Task: estimate the ML-r²SCAN result for a neutral vacancy on the silicon sublattice in Si54Zr [No. 216] (Si-rich chemical potentials).
Answer: defect formation energy 2.71 eV

Task: estimate the ML-r2SCAN+rVV10 result for AsCl6LiTl2 [No. 225].
Answer: mean electron mass 0.54 m_e

Q: What does ML-r2SCAN+rVV10 give for the Tl (0001)/ZnTiO3 (0001) interface (remark: this method failed a lab check)?
A: The work of separation is 0.73 J/m².

Q: What does ML-r2SCAN with HSE06's shift give for amorphous In84Ge11Zn5 oxide (remark: a learned potential made the glass; this method failed a lab check)?
A: The predicted Tauc gap is 2.11 eV.

Q: What does ML-r²SCAN give for melt-quenched amorphous Ge–As–N–Se (22 at.% Ge, 41 at.% As, 7 at.% N and 30 at.% Se) (remark: a learned potential made the glass)?
A: The static dielectric constant is 13.2.

Task: estimate the ML-r²SCAN result for FeCu2AuAs [P4/mmm].
Answer: predicted band gap 0.00 eV

Q: What does ML-r²SCAN give for CoPZn4 [I422]?
A: The energy of formation is -0.08 eV/atom.

Task: estimate the ML-r²SCAN result for the (11-20) face of NY3Zn [No. 194].
Answer: surface energy 1.17 J/m2

Task: estimate the ML-r2SCAN+U result for CoMgO6Si2 [No. 15].
Answer: hole mass 15.6 m_e

Q: What does ML-r2SCAN+rVV10 give for Ge/Sn site exchange in GeSn3Te4 [No. 160] (charge: 0)?
A: The energy to exchange two nearby atoms is -0.09 eV.

Q: What does ML-r²SCAN give for the (10-1) face of N3Ru4Ta2TiZr2 [No. 12]?
A: The work function is 3.71 eV.

Task: estimate the ML-r²SCAN result for the (11-20) face of Ag2CaMgO8V2 [No. 147] (from the bulk band edges).
Answer: ionization energy 6.78 eV